Machine-learning estimates for possibly hypothetical materials (not first-principles results).

## Hf₃ZrFeAg₇ intermetallic in I4/mmm, tetragonal
ML-r2SCAN results
ħω_p: 3.08 eV

## Rh₃Ir/HfO₂ interface
ML-r2SCAN results
remark: a learned potential made the glass
rigid work of separation: 1.74 J/m^2

## europium tin iodide EuSnI₄ in P2/m, monoclinic
ML-HSE06 results
estimated band gap: 2.35 eV

## In₀.₈₁₂₅Ga₀.₁₈₇₅As₀.₇₅P₀.₂₅/GaSb₀.₁₂₅As₀.₈₇₅ heterojunction, coherently strained to (110)-oriented InP
ML-HSE06+SOC results
remark: this method failed a lab check
band offset VBM(first layer) − VBM(second layer): -0.24 eV

## MnGeTeO6 in P312, (0001) surface
ML-r2SCAN+rVV10 results
VBM depth below vacuum: 5.42 eV

## PbSn₀.₂₅Hf₀.₇₅O₃/KTaO₃ heterojunction, coherently strained to (001)-oriented PrScO₃
an ML model of a dielectric-dependent hybrid+SOC results
remark: this method failed a lab check
band offset VBM(first layer) − VBM(second layer): 0.76 eV

## SnCa₂BaTe₂Se₂ in P1, triclinic
ML-HSE06 results
estimated band gap: 1.69 eV

## InOI₃ in Pnma, orthorhombic
ML-r2SCAN+rVV10 results
estimated band gap: 1.38 eV

## glassy In₂O₃–ZnO–MgO (37.9 mol% In₂O₃, 52.4 mol% ZnO, 9.7 mol% MgO)
ML-r2SCAN+rVV10 results
remark: a learned potential made the glass
Young's modulus: 105 GPa

## Ti₃Cu₂Ga intermetallic in P4/mmm, tetragonal, Cu vacancy diffusion, path: the easiest
ML-r2SCAN on a learned potential's paths results
diffusion barrier: 0.75 eV

## beryllium titanium nitride Be₂Ti₃N₄ in R-3m, rhombohedral, (0001) surface plane
ML-RPBE results
nitrogen adsorption energy calculated with the RPBE functional: 0.42 eV

## Sr₃H₂As₄O₁₄ in C2/c, monoclinic
ML-r2SCAN results
electron band mass: 0.51 m_0

## Li2Zr2O5 in Immm
ML-r2SCAN results
ΔE_f: -3.16 eV per atom

## HfGa4 in I4/mmm, Ga and Hf on each other's sites, charge: 0
ML-r2SCAN results
antisite pair formation energy (nearby sites): 1.80 eV

## melt-quenched amorphous Ti₄₉Zr₂₀Al₁₈Si₁₃ (at.%)
ML-r2SCAN results
remark: a learned potential made the glass
density ρ: 4.72 g/cm^3

## NaCoO2 in I-42d
ML-r2SCAN+U and HSE06 results
optical dielectric constant: 4.10

## Ca₃Mg₂In intermetallic in P4/mmm, tetragonal
ML-r2SCAN results
ħω_p: 4.96 eV

## Sr₆TeSe₂S₃ in C2/m, monoclinic
ML-r2SCAN+rVV10 results
effective mass of holes: 0.77 m_0

## Sr6InY(BO3)6 in R-3
ML-r2SCAN+U and HSE06 results
optical dielectric constant: 2.97

## CoS bilayer
ML-r2SCAN+rVV10 results
remark: this method failed a lab check
work of adhesion: 0.412 J/m^2

## strontium iridium oxide SrIr₂O₇ in Imma, orthorhombic
ML-r2SCAN results
bulk modulus B: 121 GPa

## Ti₂Na₃Rb₆Cl₃F₁₄ in P2₁/m, monoclinic
ML-r2SCAN+rVV10 results
effective mass of holes: 11.0 m_0

## InP₀.₆₂₅As₀.₃₇₅/In₀.₆₈₇₅Al₀.₃₁₂₅As₀.₆₈₇₅P₀.₃₁₂₅ heterojunction, coherently strained to (001)-oriented InP
ML-HSE06+SOC results
remark: this method failed a lab check
band offset CBM(second layer) − CBM(first layer): 0.28 eV

## Re (0001)/Ga₂O₃ (11−20) (corundum structure) stack
ML-r2SCAN+rVV10 with HSE06 band edges results
Schottky barrier height for electrons: 0.83 eV

## scandium aluminum nitride Sc₂AlN₃ in C2/c, monoclinic, (0 1 1) surface plane
ML-r2SCAN results
VBM depth below vacuum: 4.31 eV

## largely disordered Zr3Ni on amorphous Al2O3 with 4.5 O/nm² between them
ML-r2SCAN results
remark: a learned potential made the glass
rigid work of separation: 3.19 J/m^2

## Pd₄Ag₃Hg intermetallic in P4/mmm, tetragonal, (1 1 1) surface plane
an ML model of the study of adsorption in HSE06 (starting from r2SCAN's structures) results
H adsorption energy (HSE06): -0.57 eV

## CaSr₂GeSe₄ in P2/m, monoclinic, T = 300 K
ML-r2SCAN+rVV10 results
lattice thermal conductivity κ_pure of isotopically pure material: 1.55 W/(m K)

## Pt(001) on GeO2(110) (rutile structure)
ML-r2SCAN+rVV10 with HSE06 band edges results
Schottky barrier height for electrons: 1.05 eV

## MgTcB4 in Cmmm
ML-r2SCAN results
bulk resistivity at room temperature: 28.5 micro-ohm cm

## SrBVN₄ in I4mm, tetragonal
ML-HSE06 results
estimated band gap: 1.05 eV

## glassy Sb₉Se₉₁ (at.%)
ML-r2SCAN with HSE06's shift results
remark: a learned potential made the glass; this method failed a lab check
estimated optical band gap (Tauc): 1.33 eV